LaPd3/SiGe(100); ML-r2SCAN with HSE06 band edges (remark: this method failed a lab check); Schottky barrier height for electrons: 0.63 eV
amorphous As5Ga11S84; ML-HSE06 (remark: a learned potential made the glass); estimated energy gap excluding band tails: 2.50 eV
PtSe2 monolayer supported on Sn(101); ML-r2SCAN+rVV10; unrelaxed separation energy per unit area: 0.48 J m-2
barium lithium antimonide (BaLiSb) [No. 4]; ML-r2SCAN and r2SCAN+rVV10; static dielectric constant: 17.0